Estimates, from a fitted model

# ML-estimated optical dielectric constant; ML-estimated polycrystalline Young's modulus [GPa]; ML-estimated band gap [eV]; ML-estimated hardness H [HV]
Sr5I6Cl4: 3.54 29.8 5.85 56
Al1 In1 Te3: 8.0 34.8 1.37 216
Ti0.0345Rh0.13Ga0.1955Al0.64N: 5.3 274 3.29 1702
Ti2Ag3I3Cl8: 5.1 22.5 1.64 105
I1.6Cl0.4O7 (C2/c, monoclinic): 3.44 33.0 3.38 185
Bi1 In1 Sr2 Te5: 9.7 42.3 1.12 150
Cr2 Ho1 O4: 4.74 213 2.60 1335
Co1 H3 Rb1: 3.91 40.5 2.20 239
Zn4Hg2Os3Se12: 9.9 65 0.89 252
CoCl3: 4.42 35.1 2.27 180
Cd0.8Sr0.2CO3: 3.01 81 4.87 340
Mn0.016Fe0.304Ti2S4: 15.1 89 0.31 341
AgCr5S8: 9.5 87 1.14 434
Se2 Te1: 14.0 36.8 1.19 96
Ca2.25Zn0.75O4: 3.55 134 4.15 650
Ge2Sb2Te4O: 29.4 50 0.67 108
Na1 Nb1 O5 Si1: 3.60 140 4.13 627
ZnTe0.15S0.85: 5.5 83 2.98 204
Ga1 O4 V1: 4.11 144 3.03 831
Ga1 In1 Te4 Zn1: 8.6 48.3 1.55 215
CrOF: 3.83 181 3.24 1070